Properties predicted by machine learning for known or invented materials

Calculations on CsCuO (space group I4₁/amd) (at a temperature of 300 K) with ML-r²SCAN yield a lattice thermal conductivity without isotope scattering of 1.36 W m⁻¹ K⁻¹.
With ML-r²SCAN, we obtain for ORh₃GeSb₃ (space group Pm) an incompressibility of 127 GPa.
With ML-r²SCAN, we obtain for Co in the Ti matrix (T = 450 K) a ΔG_seg (bulk → GB) of -0.66 eV.
Calculations on the Fe(110)/monolayer HfS₂ contact with ML-r²SCAN+rVV10 with HSE06 band edges (remark: this method failed a lab check) yield an n-type barrier height of 0.35 eV.